# Machine-learning estimates

When Rb₂TcBr₄Cl₂ (I4/mmm, No. 139) is calculated with ML-r²SCAN+rVV10, the electron effective mass m* is 3.3 m_0.

We ran ML-r²SCAN+U on CrHfSbO6 (P21/c) and found that its electron effective mass m* is 1.28 m_0.

We ran ML-DFT (r2SCAN) on Ca₄SiN₄ (P4₂/nmc, No. 137) and found that its electron effective mass m* is 0.46 m_0.

When BiAl₃Te₆ (P1, No. 1) is calculated with ML-r²SCAN+rVV10, the electron effective mass m* is 0.56 m_0.

We ran ML-r²SCAN+rVV10 on Co4H33C28BrN4O7 (Pm) and found that its electron effective mass m* is 13.5 m_0.

We ran ML-r²SCAN+rVV10 on S₉H₇BrO (P1̄, No. 2) and found that its electron effective mass m* is 2.57 m_0.

We ran ML-r²SCAN+rVV10 on Al8Sb7N (C2) and found that its electron effective mass m* is 0.28 m_0.

We ran ML-r²SCAN+rVV10 on Rb₉As₂AuCl₄ (Pnma, No. 62) and found that its electron effective mass m* is 0.44 m_0.

When SrCaIn2Br6 (R3) is calculated with ML-r²SCAN+rVV10, the electron effective mass m* is 1.03 m_0.

When CaGe₂Se₃ (P3̄m1, No. 164) is calculated with ML-r²SCAN+rVV10, the electron effective mass m* is 0.229 m_0.

We ran ML-DFT (r2SCAN) on BaBiRuO6 (P-31c) and found that its electron effective mass m* is 3.1 m_0.

When Cs₂RbK(TeO₃)₂ (P3̄m1, No. 164) is calculated with ML-DFT (r2SCAN), the electron effective mass m* is 1.46 m_0.

We ran ML-r²SCAN+U on Ni₂MnV₃(PO₄)₆ (P1, No. 1) and found that its electron effective mass m* is 15.7 m_0.

We ran ML-r²SCAN+U on NaMgMoF₆ (P2₁, No. 4) and found that its electron effective mass m* is 1.72 m_0.

When SrAl₂SnO₆ (C2/c, No. 15) is calculated with ML-DFT (r2SCAN), the electron effective mass m* is 0.43 m_0.

When K₈I₃Br₄Cl (R3̄m, No. 166) is calculated with ML-r²SCAN+rVV10, the electron effective mass m* is 0.38 m_0.

We ran ML-r²SCAN+U on RbFeTiO4 (P-1) and found that its electron effective mass m* is 30 m_0.

When Ba₄La₂PuMn₂N₁₁ (P2₁/m, No. 11) is calculated with ML-DFT (r2SCAN), the electron effective mass m* is 4.8 m_0.

When IrSbBi (Pbca) is calculated with ML-DFT (r2SCAN), the electron effective mass m* is 0.44 m_0.

We ran ML-r²SCAN+rVV10 on Be₂Al₂Se₃S₂ (Cmm2, No. 35) and found that its electron effective mass m* is 0.48 m_0.

We ran ML-r²SCAN+rVV10 on CsI₃ (Pbam, No. 55) and found that its electron effective mass m* is 1.74 m_0.

When BiNiHfO₆ (P4₂nm, No. 102) is calculated with ML-r²SCAN+U, the electron effective mass m* is 2.54 m_0.

We ran ML-r²SCAN+rVV10 on Fr2Cs4Ba3Ta6O21 (P21) and found that its electron effective mass m* is 0.69 m_0.

When AcMg₂In₃Se₇ (P3̄m1, No. 164) is calculated with ML-r²SCAN+rVV10, the electron effective mass m* is 0.235 m_0.